Machine-learning estimates, not calculations

1. P6$_3$/m Nb$_3$S$_4$(10-10)/P6/mmm BaAg$_5$(11-21) stack: estimated r²SCAN+rVV10 work of separation 1.39 J m⁻²
2. Pm-3m YZn(110)/Pmmn Cu$_3$Ge(100) stack: estimated r²SCAN+rVV10 work of separation 2.61 J m⁻²
3. Pnma ZrPtGe(001) on Pnma NiGe(011): estimated r²SCAN+rVV10 work of separation 2.53 J m⁻²
4. Pnma Ni$_3$B(010)/F-43m AlSb(111)B stack: estimated r²SCAN+rVV10 (remark: this method failed a lab check: work of separation) work of separation 2.83 J m⁻²
5. Ccce AuSn4(001) on P63/mmc Ti2AlN(0001): estimated r²SCAN+rVV10 work of separation 3.2 J m⁻²
6. P6$_3$/mmc Tl(0001)/Im-3m Li(100) stack: estimated r²SCAN+rVV10 work of separation 1.14 J m⁻²
7. P6/mmm NbAu$_2$(10-10)/P6/mmm ScB$_2$(11-20) stack: estimated r²SCAN+rVV10 work of separation 3.99 J m⁻²
8. V(110) in contact with Y-ended YB$_2$(0001): estimated r²SCAN+rVV10 (remark: this method has passed no lab check, and failed one on pairs that react) work of separation 3 J m⁻²
9. P-6m2 WC(10-11)/P4/mmm TiAlN$_2$(110) [rock salt (100)] stack: estimated r²SCAN+rVV10 work of separation 2.55 J m⁻²
10. Fm-3m LaS(100)/P-6m2 MoP(10-10) stack: estimated r²SCAN+rVV10 work of separation 2.35 J m⁻²
11. Pm-3m HoMg(110)/C2/c Pd$_5$B$_2$(100) stack: estimated r²SCAN+rVV10 work of separation 3.5 J m⁻²
12. Pnma Pd$_3$B(010)/P4/mmm FePt(101) stack: estimated r²SCAN+rVV10 work of separation 2.75 J m⁻²
13. Ir(001) in contact with Ti-ended Ti$_2$SC(0001): estimated r²SCAN+rVV10 (remark: this method has passed no lab check, and failed one on pairs that react) work of separation 6.68 J m⁻²
14. Na(110) in contact with Ni$_2$Si(101): estimated r²SCAN+rVV10 (remark: this method has passed no lab check, and failed one on pairs that react) work of separation 1.59 J m⁻²
15. Imm2 SrSi$_6$N$_8$(110)/P-3m1 MgCl$_2$(0001) stack: estimated r²SCAN+rVV10 work of separation 0.15 J m⁻²
16. R-3m Ca$_2$PI(10-14)/P6$_3$/mmc BN(0001) stack: estimated r²SCAN+rVV10 work of separation 0.24 J m⁻²
17. C2/m TaSb$_2$(001)/Pna2$_1$ MgSiN$_2$(010) stack: estimated r²SCAN+rVV10 (remark: this method failed a lab check: work of separation) work of separation 2.24 J m⁻²
18. Pm-3m Ba3SnO(100) on Fd-3m CoAl2O4(100): estimated r²SCAN+rVV10 (remark: this method failed a lab check: work of separation) work of separation 2.38 J m⁻²
19. P6$_3$/mmc Ti$_2$InN(10-10)/P6/mmm TiB$_2$(10-11) stack: estimated r²SCAN+rVV10 work of separation 2.02 J m⁻²
20. Immm Nb$_3$B$_4$(001)/I-42d AgGaSe$_2$(110) stack: estimated r²SCAN+rVV10 (remark: this method failed a lab check: work of separation) work of separation 2.52 J m⁻²
21. P6$_3$/mmc Mg(0001)/C2/m NbTe$_2$(20-1) stack: estimated r²SCAN+rVV10 work of separation 0.79 J m⁻²
22. P63/mmc La(0001) on I4/mmm Dy2O2Te(101): estimated r²SCAN+rVV10 (remark: this method failed a lab check: work of separation) work of separation 1.72 J m⁻²
23. Pd(111) in contact with Li$_3$PO$_4$(010): estimated r²SCAN+rVV10 (remark: this method failed a lab check: a work of adhesion's change between two substrates) work of separation 0.75 J m⁻²
24. Ca(111) in contact with C-ended Ti$_3$AlC(001): estimated r²SCAN+rVV10 (remark: this method has passed no lab check, and failed one on pairs that react) work of separation 1.63 J m⁻²